Learned estimates of DFT results for possibly hypothetical materials (not calculations).

At the ML-HSE06 level, interstitial As in NaLi2Zn2Te2As5 (P2/c) (remark: further charges may be stable) shows a transition level above valence band (0/-1) of 0.6 eV. At the ML-HSE06 level, CdBi2Sb2RuI3 (P1, No. 1) shows an estimated band gap of 1.0 eV. According to ML-r2SCAN with hybrid band edges, amorphous Hf0.7La0.3O1.35N0.34 on GaN (remark: a learned potential made the glass; this method failed a lab check) has an electron barrier of 1.4 eV. According to ML-r2SCAN+rVV10, I4/mcm Zr2Ni(101) on Cmcm CrB(010), fit 2 (remark: this method failed a lab check) has a work of separation of 4.9 J/m². According to ML-r2SCAN on a learned potential's paths, La migration by the vacancy mechanism in La2Mo2O9 (P-1) (charge: 3, path: the easiest) has a migration barrier of 2.4 eV. According to ML-PBEsol, Y5AlHf2N (C2/c) has a phonon-limited resistivity at 300 K of 206 μΩ cm. According to ML-r²SCAN, GaSb(001) contacted by ZrNi2Ga has an interface energy of 0.5 J/m². According to ML-r2SCAN+rVV10, Cr3Ag2F8 (C2/m) has a shear modulus of 10 GPa. According to ML-r²SCAN, Ba2SrCa3 (Cmmm, No. 65) has a phonon-limited resistivity at 300 K of 52 μΩ cm. According to ML-r2SCAN+rVV10, hexagonal Li3P(10-11) on top of tetragonal BAsO4(100) (remark: this method failed a lab check) has a work of separation of 1.2 J/m². According to ML-r²SCAN, a (1 1 -1) slab of lithium yttrium polyphosphate (C2/c, No. 15) has an ionization energy of 8.1 eV. According to ML-HSE06, a (1 0 0) slab of ordered Rb0.5K0.5C (Pnma, No. 62) (from the bulk band edges) has an ionization energy of 4.3 eV. At the ML-r²SCAN level, BeSrSi2P4 (I-4, No. 82) shows a hole mass of 0.6 m_e. At the ML-r²SCAN level, a (1 1 1) slab of YCuBN (P4/nmm, No. 129) shows a work function of 3.0 eV. According to ML-HSE06+SOC, the interface of Hg0.5625Zn0.125Mg0.3125Se0.625Te0.375 with InGaAs (In fraction 0.625) on InP(001) (remark: this method failed a lab check) has a hole barrier from the first layer into the second of -0.1 eV. According to ML-HSE06, PbTcBr6 (C2/m, No. 12) has a static dielectric constant of 11. According to ML-r²SCAN, Fe4Rh3Ir9 (P2/m, No. 10) has a shear modulus of 159 GPa. At the ML-r2SCAN+rVV10 level, Ba2PtSb2 (C2/m, No. 12) shows a plasma frequency of 2.2 eV. According to ML-r2SCAN+rVV10 with HSE06 band edges, Mg_In in chalcopyrite copper indium telluride (growth conditions most conducive to defect formation) (remark: further charges may be stable) has a formation energy with Fermi level in mid gap of 0.0 eV. According to ML-r²SCAN, amorphous Co60W29P9Ta2 (remark: a learned potential made the glass; the modulus is about 15% above a fully relaxed glass's) has a Young's modulus of 194 GPa. According to ML-r2SCAN+rVV10, non-crystalline Hf0.74Si0.16Lu0.1O1.95 (remark: a learned potential made the glass) has a formation energy of -3.6 eV/atom. At the ML model of a dielectric-dependent hybrid+SOC level, K0.5Ag0.5TaO3/Ba0.5Pb0.5SnO3 on SrHfO3(001) (remark: this method failed a lab check) shows an electron barrier from the first layer into the second of -0.6 eV. According to ML-r²SCAN, Zr6Bi2P (Cm, No. 8) has a formation energy of -0.7 eV/atom. According to ML-r2SCAN+rVV10, Heusler Co2MnSn(111) on top of hexagonal MoS2(0001), lattice match 2 (remark: this method failed a lab check) has a work of separation of 1.5 J/m².